# Predictions of a model fitted to DFT

We ran ML-DD-RSH-CAM on F on O's site in CaZrSi2O7 (C2) (remark: further charges may be stable) and found that its transition level above valence band (0/-1) is 7.5 eV. We ran ML-r2SCAN on AcCrOS2 (Pnma) and found that its bulk modulus is 97 GPa. We ran ML-HSE06 on triclinic Ba2GaAlS5 (P1) and found that its predicted band gap is 3.6 eV. When tetragonal Sc3TiRu4 (P4/mmm) is calculated with ML-r2SCAN, the predicted band gap is 0.0 eV.